Values estimated by a neural network

YPd3 (111) (Pm-3m) on top of MgSe (100) (Fm-3m) by ML-r²SCAN+rVV10 (remark: this method failed a lab check) -> work of interfacial separation 1.27 J m⁻²
Mg2Ge (110) (Fm-3m) on top of Sb2S3 (100) (Pnma), fit 2 by ML-r²SCAN+rVV10 (remark: this method failed a lab check) -> work of interfacial separation 0.78 J m⁻²
Au (111) (Fm-3m) on top of CaCd2P2 (10-11) (P-3m1), fit 3 by ML-r²SCAN+rVV10 (remark: this method failed a lab check) -> work of interfacial separation 1.19 J m⁻²
La3TaO7 (001) (Cmcm) on top of Si3Ge (110) (P-4m2) [diamond structure (100)], fit 2 by ML-r²SCAN+rVV10 (remark: this method failed a lab check) -> work of interfacial separation 1.71 J m⁻²
MoSe2 (0001) (P63/mmc) on top of CSe (001) (Pnma) by ML-r²SCAN+rVV10 (remark: this method failed a lab check) -> work of interfacial separation 0.27 J m⁻²
C2/c YNbO4(010) on Pnma SrCaGe(100) by ML-r²SCAN+rVV10 (remark: this method failed a lab check) -> work of interfacial separation 0.71 J m⁻²
F-43m InSb(100) on F-43m BeS(110) by ML-r²SCAN+rVV10 (remark: this method failed a lab check) -> work of interfacial separation 0.21 J m⁻²
Mg (0001) (P63/mmc) on top of LiI (100) (Fm-3m) by ML-r²SCAN+rVV10 (remark: this method failed a lab check) -> work of interfacial separation 0.22 J m⁻²
NdCd (100) (Pm-3m) on top of Ag3AsS3 (11-20) (R3c) by ML-r²SCAN+rVV10 (remark: this method failed a lab check) -> work of interfacial separation 3.21 J m⁻²
TiAl3 (112) (I4/mmm) on top of Y2C (0001) (R-3m) by ML-r²SCAN+rVV10 (remark: this method failed a lab check) -> work of interfacial separation 2.47 J m⁻²
Ag2SiS3 (001) (P21/c) on top of SnWO4 (010) (Pnna) by ML-r²SCAN+rVV10 (remark: this method failed a lab check) -> work of interfacial separation 0.45 J m⁻²
SiO2 (001) (P41212) on top of MgCu2 (111) (Fd-3m), fit 3 by ML-r²SCAN+rVV10 (remark: this method failed a lab check) -> work of interfacial separation 2.72 J m⁻²
YTaO4 (11-1) (P2/c) on top of RbF (100) (Fm-3m) by ML-r²SCAN+rVV10 (remark: this method failed a lab check) -> work of interfacial separation 0.66 J m⁻²
BaAu2O4 (100) (I41/a) on top of MoSe2 (0001) (P63/mmc) by ML-r²SCAN+rVV10 (remark: this method failed a lab check) -> work of interfacial separation 0.58 J m⁻²
CaWO4 (001) (I41/a) on top of Sr2B2O5 (001) (P21/c) by ML-r²SCAN+rVV10 (remark: this method failed a lab check) -> work of interfacial separation 0.91 J m⁻²
Im-3m Ta(110) on Pm-3m RbGeI3(100) by ML-r²SCAN+rVV10 (remark: this method failed a lab check) -> work of interfacial separation 1.93 J m⁻²